These calculated values have been blurred a little, so none is exact

Task: estimate the approximate HSE result for a La–La defect pair (LaCa–LaCa) in cubic CaF2 [Fm-3m, #225].
Answer: transition level ε(+/0) measured from the VBM 8.29 eV

Q: What does approximate HSE give for a C–Sc defect pair (CN–ScAl) in AlN?
A: The transition level ε(3+/0) measured down from the CBM is 5.2 eV.

Q: What does approximate HSE give for Si on Ga's site next to interstitial H in CuAu-I ordered InGaAs2 [P-4m2] (an ordered alloy) (remark: Si_Ga–H_i(+2) can rearrange into a lower defect)?
A: The association energy for p-type limit, EF = Ev (isolated defects minus complex) is -0.26 eV.

Task: estimate the approximate HSE result for a F–Hf defect pair (FO–HfGa) in monoclinic Ga2O3.
Answer: association energy for Fermi level at the host's own trapped hole's level (isolated defects minus complex) -0.56 eV

Task: estimate the approximate HSE result for a Si–Zn defect pair (SiGa–ZnGa) in monoclinic ZnGaInO4 [P2/m, #10] (ordered arrangement of the alloy atoms).
Answer: association energy for (Si_{Ga}-Zn_{Ga})× from Si_{Ga}• + Zn_{Ga}′ (isolated defects minus complex) 0.69 eV

Q: What does approximate HSE give for O on N's site next to a vacancy of N in Si2N2O [Cmc21] (remark: v_N(+3) can rearrange into a lower defect; v_N can rearrange into a lower defect)?
A: The association energy for p-type limit, EF = Ev (isolated defects minus complex) is -1.59 eV.

Q: What does approximate r²SCAN give for diffusion of interstitial W in zircon-type HfSiO4 [I41/amd, #141] (q=+6)?
A: The barrier to migration in the [0 0 1] direction is 1.31 eV.

Q: What does approximate HSE give for a H–O defect pair (H_{i}–O_{i}) in α-quartz SiO2 [P3221, #154]?
A: The association energy for (H_{i}-O_{i})′ from H_{i}• + O_{i}′′ (isolated defects minus complex) is 3.48 eV.

Task: estimate the approximate HSE result for an Al–S defect pair (AlGe–SGe) in Ge.
Answer: association energy for (Al_{Ge}-S_{Ge})• from Al_{Ge}′ + S_{Ge}•• (isolated defects minus complex) 1.39 eV

Q: What does approximate HSE give for a Ti–Li defect pair (Ti_{Hf}–Li_{i}) in monoclinic HfO2?
A: The association energy for (Ti_{Hf}-Li_{i})× from Ti_{Hf}′ + Li_{i}• (isolated defects minus complex) is 1 eV.

Task: estimate the approximate HSE result for a Sn–C defect pair (Sn_{C}–C_{i}) in diamond (C) (remark: Sn_C–C_i(-1) may not be converged; Sn_C–C_i(-2) may not be converged).
Answer: transition level ε(-/2-) measured from the VBM 5.05 eV

Q: What does approximate HSE give for a C–vacancy defect pair (CAs–VGa) in GaAs (remark: C_As–v_Ga can rearrange into a lower defect)?
A: The transition level ε(-/2-) measured from the VBM is 0.05 eV.

Task: estimate the approximate r²SCAN result for diffusion of interstitial Zn in bulk 2H-MoS2 [P63/mmc, #194] (q=+2).
Answer: E_mig within the (0 0 1) plane 0.79 eV

Q: What does approximate HSE give for a substitutional C impurity at the O site (CO) in monoclinic ZrO2 [P21/c, #14] (remark: the host may rearrange around C_O(+4))?
A: The transition level ε(4+/3+) measured from the VBM is 2.57 eV.

Task: estimate the approximate HSE result for a F–F defect pair (FN–FN) in GaN.
Answer: association energy for (F_{N}-F_{N})× from F_{N}× + F_{N}× (isolated defects minus complex) 1.09 eV

Q: What does approximate r²SCAN give for vacancy-mediated Zr diffusion on the B sublattice in zinc-blende BAs [F-43m, #216] (q=-2)?
A: The migration barrier for 3D diffusion is 2.97 eV.

Task: estimate the approximate HSE result for diffusion of interstitial Na in anatase TiO2 [I41/amd, #141] (q=+1).
Answer: migration barrier for 3D diffusion 1.02 eV

Q: What does approximate r²SCAN give for diffusion of interstitial Ni in corundum Al2O3 [R-3c, #167] (q=0)?
A: The migration barrier for 3D diffusion is 1.42 eV.

Task: estimate the approximate HSE result for a F–F defect pair (FO–FO) in cubic Sc2O3.
Answer: association energy for (F_{O}-F_{O})× from F_{O}× + F_{O}× (isolated defects minus complex) 0.57 eV

Q: What does approximate HSE give for a S–Sn defect pair (SP–SnIn) in InP?
A: The transition level ε(2+/0) measured from the VBM is 1.06 eV.

Task: estimate the approximate r²SCAN result for Sc migration by the vacancy mechanism in YOF [R-3m] (rhombohedral, on Y's site, paired with a vacancy of Y, charge -3).
Answer: E_mig within the (0 0 1) plane 3.2 eV

Q: What does approximate HSE give for Ge on Si's site next to Ge on Si's site in beta-Si3N4 [P63/m] (remark: Ge_Si–Ge_Si(-4) has rearranged away from the named sites; Ge_Si–Ge_Si(-4) may not be converged; some electrons of Ge_Si–Ge_Si(-4) may be the host's own)?
A: The association energy for (Ge_{Si}-Ge_{Si})′′′′ from Ge_{Si}′′ + Ge_{Si}′′ (isolated defects minus complex) is -1.31 eV.

Task: estimate the approximate r²SCAN result for vacancy-mediated Zr diffusion on the Al sublattice in AlAs (q=-2).
Answer: migration barrier for 3D diffusion 1.61 eV

Q: What does approximate HSE give for diffusion of interstitial K in MgO (q=+1) (remark: The lowest form's or the saddle's largest moves, in the smaller cell and then in HSE06, add up to over 0.8 Å, so HSE06's value is less sure)?
A: The migration barrier for 3D diffusion is 1.79 eV.